Machine-learning estimates, not calculations

crystal, case, theory, result
4H-SiC, Ge occupying one Si site paired with Se on the Si sublattice at nearest-neighbour distance, surrogate HSE06, binding energy with pair and constituents neutral 0 eV
polar orthorhombic HfO2, Li interstitial beside a Zr atom occupying a Hf site, estimated HSE06, defect-pair binding energy for Zr_Hf(0) + Li_i(0) → Zr_Hf–Li_i(0) 0.29 eV
α-Al2O3, substitutional In on the Al sublattice paired with a Sn atom occupying an Al site, ML-HSE06, complex binding energy for total charge -3 0.1 eV